{"compound": "FrAlH4", "space_group": "I41/amd", "method": "ML-r²SCAN", "bandgap (r2SCAN, SOC not included) [eV]": 5.1}
{"compound": "Mg₂AuAlTe₄ (magnesium gold aluminum telluride)", "space_group": "I-42m, No. 121", "method": "ML-r²SCAN", "bandgap (r2SCAN, SOC not included) [eV]": 1.7}
{"compound": "HfMg2GeTe2O12", "space_group": "R-3", "method": "ML-r²SCAN", "bandgap (r2SCAN, SOC not included) [eV]": 3.6}
{"compound": "PbIn₂F₆ (lead indium fluoride)", "space_group": "C2/c, No. 15", "method": "ML-r²SCAN", "bandgap (r2SCAN, SOC not included) [eV]": 3.1}
{"compound": "ordered Ba₀.₂Sr₀.₈S", "space_group": "Immm, No. 71", "method": "ML-r²SCAN", "bandgap (r2SCAN, SOC not included) [eV]": 2.7}
{"compound": "Se₈H₄N₄S₂", "space_group": "P2₁/c, No. 14", "method": "ML-r²SCAN", "bandgap (r2SCAN, SOC not included) [eV]": 1.5}
{"compound": "C₁₄H₉AcN₂O₁₀", "space_group": "P-1, No. 2", "method": "ML-r²SCAN", "bandgap (r2SCAN, SOC not included) [eV]": 2.9}
{"compound": "Ba₃SrMn₄F₁₆ (barium strontium manganese fluoride)", "space_group": "Cm, No. 8", "method": "ML-r²SCAN", "bandgap (r2SCAN, SOC not included) [eV]": 3.7}
{"compound": "Cr₂K₄Se₂S₇O₇", "space_group": "P2₁/c, No. 14", "method": "ML-r²SCAN", "bandgap (r2SCAN, SOC not included) [eV]": 2.0}
{"compound": "B₅Sb₈Te₇H₁₂S", "space_group": "I-4, No. 82", "method": "ML-r²SCAN", "bandgap (r2SCAN, SOC not included) [eV]": 0.6}
{"compound": "SrMg₃Te₂H₁₀C₁₂O₁₁", "space_group": "P-1, No. 2", "method": "ML-r²SCAN", "bandgap (r2SCAN, SOC not included) [eV]": 3.0}
{"compound": "rubidium zinc fluoride", "space_group": "Pm-3m, No. 221", "method": "ML-r²SCAN", "bandgap (r2SCAN, SOC not included) [eV]": 4.8}